Properties predicted by machine learning for real and hypothetical materials

ML-r2SCAN+rVV10 with HSE06 band edges gives a Cs vacancy defect in Cs2HI (space group #166) (remark: further charges may be stable) an ε(+1/0) − E_v of 0.93 eV.
ML-HSE06 gives an O vacancy defect in SnLaSbO6 (space group #149) (remark: further charges may be stable) an ε(+1/0) − E_v of 2.67 eV.
ML-DD-RSH-CAM predicts that Cl substituting for S in ullmannite-type IrBiS (remark: further charges may be stable) has an ε(+1/0) − E_v of 1.29 eV.
ML-r2SCAN with HSE06 band edges predicts that a Se-on-Zn antisite defect in Tl2ZnSe4 (space group #82) (remark: further charges may be stable) has an ε(+1/0) − E_v of 0.51 eV.
ML-HSE06 gives Br substituting for S in InMg2CuS4 (space group #121) (remark: further charges may be stable) an ε(+1/0) − E_v of 2.12 eV.
ML-DD-RSH-CAM gives an Al-on-Ge antisite defect in Al2Mg3Ge3O12 (space group #230) (remark: further charges may be stable) an ε(+1/0) − E_v of 1.46 eV.
ML-DD-RSH-CAM gives a F vacancy defect in OsF4 (space group #43) (remark: further charges may be stable) an ε(+1/0) − E_v of 1.89 eV.
ML-HSE06 predicts that Zr substituting for Ac in TaAcO4 (space group #13) (remark: further charges may be stable) has an ε(+1/0) − E_v of 4.89 eV.
ML-r2SCAN with HSE06 band edges gives Se on P's site in TlSiP3 (space group Pnma) (remark: further charges may be stable) an ε(+1/0) − E_v of 0.55 eV.
ML-HSE06 gives Si on Cd's site in Cd2SnSiAs4 (space group I-4) (remark: further charges may be stable) an ε(+1/0) − E_v of 0.86 eV.
ML-HSE06 gives F on O's site in CaBi2Ta2O9 (space group Cmc21) (remark: further charges may be stable) an ε(+1/0) − E_v of 4.17 eV.
ML-r2SCAN with HSE06 band edges predicts that F on Te's site in Cu2CdSiTeSe3 (space group Cm) (remark: further charges may be stable) has an ε(+1/0) − E_v of 1.36 eV.
ML-HSE06 gives Mo on V's site in ZnV2O6 (space group C2/m) (remark: further charges may be stable) an ε(+1/0) − E_v of 2.91 eV.
ML-HSE06 predicts that Tm substituting for Zn in ordered Cd0.25Zn0.75Se (space group #115) (remark: further charges may be stable; 4f levels left out) has an ε(+1/0) − E_v of 2.09 eV.
ML-r2SCAN with HSE06 band edges predicts that Ta substituting for Sc in ScY3O6 (space group #206) (remark: further charges may be stable) has an ε(+1/0) − E_v of 4.59 eV.
ML-HSE06 predicts that S substituting for Si in Al2Ca4Si2O11 (space group #5) (remark: further charges may be stable) has an ε(+1/0) − E_v of 2.34 eV.
ML-HSE06 gives a Ti-on-La antisite defect in orthorhombic TiLa2O5 (remark: further charges may be stable) an ε(+1/0) − E_v of 3.55 eV.
ML-r2SCAN+rVV10 with HSE06 band edges gives F substituting for S in As2S3 (space group #2) (remark: further charges may be stable) an ε(+1/0) − E_v of 0.96 eV.
ML-DD-RSH-CAM predicts that F on O's site in Sr2SiO3F2 (space group P4/nmm) (remark: further charges may be stable) has an ε(+1/0) − E_v of 7.16 eV.
ML-DD-RSH-CAM predicts that a H interstitial defect in orthorhombic InAgS2 (remark: further charges may be stable) has an ε(+1/0) − E_v of 2.04 eV.
ML-r2SCAN with HSE06 band edges predicts that O on As's site in B6As (space group R-3m) (remark: further charges may be stable) has an ε(+1/0) − E_v of 0.78 eV.
ML-DD-RSH-CAM predicts that Ti substituting for Al in AlAs (space group #216) (remark: further charges may be stable) has an ε(+1/0) − E_v of 0.61 eV.
ML-r2SCAN+rVV10 with HSE06 band edges gives Bi on N's site in Sr3BiN (space group Pm-3m) (remark: further charges may be stable) an ε(+1/0) − E_v of 0.13 eV.
ML-HSE06 predicts that a Zr vacancy defect in SnZrCa2O6 (space group #146) (remark: further charges may be stable) has an ε(+1/0) − E_v of 1.62 eV.